Surrogate-model predictions

compound, case, method, activation energy for migration [eV]
orthorhombic Si2N2O, interstitially diffusing S in charge state +2, ML-estimated HSE06, 1.02